crystal; theory; remark; reversible work per unit area to separate the interface into two free surfaces [J/m^2]
RuAl (110)–Ti-terminated PbTiO₃ (100) interface; ML-r²SCAN+rVV10; this method failed a lab check; 1.73
Cu(001) on Mo2N(101) (anti-anatase structure); ML-r²SCAN+rVV10; this method failed a lab check; 2.96
Fe (110)–Mo₂N (101) interface; ML-r²SCAN+rVV10; this method failed a lab check; 4.08
Rh (111)–NiGe (111) interface; ML-r²SCAN+rVV10; this method failed a lab check; 3.67
Pb (111)–rutile-type SiO₂ (100) interface; ML-r²SCAN+rVV10; this method failed a lab check; 0.26
Os (0001)–La₂O₃ (0001) interface; ML-r²SCAN+rVV10; this method failed a lab check; 1.27
Ag (111)–CaSnO₃ (001) interface; ML-r²SCAN+rVV10; this method failed a lab check; 1.00
Pt (001)–B-terminated VB₂ (0001) interface; ML-r²SCAN+rVV10; this method failed a lab check; 4.39
V (110)–KBr (001) interface; ML-r²SCAN+rVV10; this method failed a lab check; 0.50
K(110) on NiSi2(110) (fluorite structure); ML-r²SCAN+rVV10; this method failed a lab check; 1.21
Ni (001)–V-terminated V₃Si (111) interface; ML-r²SCAN+rVV10; this method failed a lab check; 4.74
Ca (111)–rutile-type GeO₂ (100) interface; ML-r²SCAN+rVV10; this method failed a lab check; 3.22
Al(111) on C(111) (diamond structure); ML-r²SCAN+rVV10; this method failed a lab check; 1.10
Cu (001)–baddeleyite-type ZrO₂ (1̄11) interface; ML-r²SCAN+rVV10; this method failed a lab check; 1.10
Ti(0001) on HfN(001) (rock salt structure); ML-r²SCAN+rVV10; this method failed a lab check; 3.49
Ir (111)–ZnF₂ (100) interface; ML-r²SCAN+rVV10; this method failed a lab check; 0.68
Pd(001) on Ti-ended Ti2SnC(0001) (211 MAX structure); ML-r²SCAN+rVV10; this method failed a lab check; 5.77
Au (001)–Si-terminated La₂SiO₅ (010) interface; ML-r²SCAN+rVV10; this method failed a lab check; 0.72
K (110)–polar orthorhombic hafnia-type ZrO₂ (100) interface; ML-r²SCAN+rVV10; this method failed a lab check; 0.61
RuAl (110)–Y₂SiO₅ (001) interface; ML-r²SCAN+rVV10; this method failed a lab check; 1.13
Ta(110) on BeO(11−20) (wurtzite structure); ML-r²SCAN+rVV10; this method failed a lab check; 1.18
Cd (0001)–Mo-terminated SrMoO₃ (001) interface; ML-r²SCAN+rVV10; this method failed a lab check; 1.03
Sb (0001)–Mo-terminated Mo₂B (001) interface; ML-r²SCAN+rVV10; this method failed a lab check; 2.26
Ce (001)–Mo-terminated MoB₂ (0001) interface; ML-r²SCAN+rVV10; this method failed a lab check; 3.51
Pb(001) on SrO-ended SrTiO3(001) (cubic perovskite structure); ML-r²SCAN+rVV10; this method failed a lab check; 0.43
CuPd (110)–LaOCl (001) interface; ML-r²SCAN+rVV10; this method failed a lab check; 0.64
Tl (0001)–WC-terminated W₂C (110) interface; ML-r²SCAN+rVV10; this method failed a lab check; 1.80
CuAu (101)–Mo-terminated Mo₃Si (001) interface; ML-r²SCAN+rVV10; this method failed a lab check; 3.11
AgMg (110)–B-terminated ZrB₂ (0001) interface; ML-r²SCAN+rVV10; this method failed a lab check; 3.39
Sn (100)–bixbyite-type In₂O₃ (110) interface; ML-r²SCAN+rVV10; this method failed a lab check; 1.07
Os (0001)–LiF (001) interface; ML-r²SCAN+rVV10; this method failed a lab check; 0.39
RuAl (110)–MgSiN₂ (010) interface; ML-r²SCAN+rVV10; this method failed a lab check; 2.13